A fitted model's guesses.

LaRh$_3$Sb$_2$ in C2/m / ML-DFT-r2SCAN / interband ε2 (0.5 eV) 51
orthorhombic Ge$_2$ON$_2$(010)/cubic Si(100) interface, coincidence cell 2 / ML-r2SCAN+rVV10 with HSE06 band edges / conduction offset (film less substrate) 0.94 eV
B5C2 in P21/c / ML-r2SCANh, of the electrons alone, at long wavelengths / birefringence 0.203
Mg$_2$Y$_3$Zn$_2$ in R$\bar{3}$ / ML-DFT-r2SCAN / reflectance (450 nm) 52.4 %
BiSc$_2$Se in R3m / ML-DFT-r2SCAN / reflectance (dip in reflectance) 38.1 %
BaIrAs2 in Cmcm / ML-DFT-r2SCAN / states at Fermi level with spin-orbit coupling 0.419 per eV per atom
In$_4$MoTi in Cm / ML-DFT-r2SCAN / transverse sound speed 2.25 km/s
Cl$_6$Cs$_2$NaV in Fm$\bar{3}$m / ML-r2SCAN+U+rVV10 / distance to the next valence band of its spin 0.014 eV
Ba7Ac2Zn3Rh3O22 in P21/c, at 300 K / ML-DFT-r2SCAN / lattice thermal diffusivity 0.59 mm²/s
Ca$_2$O$_7$S$_2$ in C2/m / ML-r2SCAN+U / vibrational free energy (50 K) 83.9 meV/atom
AlMnScTa in F$\bar{4}$3m / ML-DFT-r2SCAN / interband ε2 (1 eV) 32.2
Mg$_4$NPd in C2/c / ML-DFT-r2SCAN / mean interband ε2 from 800 to 2500 nm 32.6
Ca$_8$Mg$_2$Sn in Immm / ML-DFT-r2SCAN / least unscreened plasma energy over polarisations 2.09 eV
ordered Mg$_2$Sn$_{0.5}$Si$_{0.5}$ in R$\bar{3}$m / ML-r2SCAN shifted to the HSE06 gap / direct absorption at 589 nm 4.2 per μm
BaSc$_2$Se$_4$ in Fd$\bar{3}$m / ML-r2SCAN+rVV10 / vibrational free energy (298 K) -38 meV/atom
CNi$_5$Sc$_4$ in P4/mmm / ML-DFT-r2SCAN / reflectance (633 nm) 43.3 %
Ca$_2$HfO$_6$Sn in P2$_1$/c / ML-DFT-HSE06 / electronic polarisability 14.1 Å³ per formula unit
B$_2$GeO$_6$Sr$_2$ in C2/m / ML-r2SCAN+U shifted to the HSE06 gap / refractive index at 589 nm 1.92
Pt2Cu2Au3 in P-1 / ML-DFT-r2SCAN / interband ε2 (2 eV) 17.4
antimony selenoiodide in Pnma / ML-DFT-HSE06 / predicted band gap with spin-orbit coupling 1.67 eV
V4MnSb2 in I4/mcm / ML-DFT-r2SCAN / mean field temperature 1782 K
Al$_4$Au$_4$Ca in I4/m / ML-DFT-r2SCAN / elastic constant (C13) 59 GPa
ordered Al$_{1.5}$Ga$_{0.5}$O$_3$ in Ia$\bar{3}$, antimony at the oxygen position, in the growth regime where the defect forms most readily / ML-r2SCAN with HSE06 band edges (remark: further charges may be stable) / formation energy with Fermi level at valence band top (charge -1) 11.00 eV
Pd$_6$SSn$_2$Zr$_6$ in P4/nmm / ML-DFT-r2SCAN / hydrostatic bulk modulus 142 GPa
AlNpO$_6$Th in Pm / ML-r2SCAN+U shifted to the HSE06 gap / refractive index at 589 nm 2.15
Li6MgF8 in Fm-3m / ML-DFT-r2SCAN / birefringence 0.000
Ge$_7$LiNdRh$_{14}$S$_{37}$ in Cm / ML-r2SCAN+rVV10 / mean phonon frequency 256 cm-1
ErSiMo7Ru14N14 in Cm / ML-DFT-r2SCAN (remark: probably metallic, and in good metals electrons carry most of the heat) / minimum lattice thermal conductivity 1.76 W/(m K)
BiO$_6$SiV in Pc / ML-r2SCAN+U+rVV10 / hole density of states mass 4.1 m_e
Ag$_3$InTe$_4$ in P$\bar{4}$m2, neutral indium vacancy / ML-DFT-r2SCAN / change of the net moment by a vacancy -0.002 μB
BiCl$_5$ORb$_2$ in Pnma / ML-r2SCAN+U+rVV10 / elastic constant (C13) 10 GPa
Li3Ca3Mg10Pt6 in Pm / ML-DFT-r2SCAN / plasmonic quality −ε1/ε2 at 633 nm 1.11